Approximate values from a learned model

At the ML-r²SCAN+U level, triclinic Cr$_4$Ti$_5$GeO$_{18}$ (P1, no. 1) shows a conduction-band effective mass of 4.5 m0.